Machine-learning estimates, not calculations

We ran surrogate HSE06 on Ge on W's site next to Ta on W's site in bulk 2H-WSe2 and found that its binding energy, neutral complex from neutral partners is 0.01 eV.
We ran ML-HSE06 on a single Mg atom replacing B immediately neighbouring a single As atom replacing N in BN (space group F-43m) and found that its binding energy for As_N(+2) + Mg_B(0) → As_N–Mg_B(+2) is 2.74 eV.
We ran ML-HSE06 on a nearest-neighbor pair of a Zn atom occupying a Zr site and Mg substituting for Zr in HfZrO4 (space group Pc) (an ordered alloy) and found that its fixed-charge binding energy (q = +1) is 1.24 eV.
When the Ga_P-In_P complex in zinc-blende InP is calculated with ML-predicted HSE06, the energy gain upon Ga_P(-1) + In_P(-1) → Ga_P–In_P(-2) is 0.34 eV.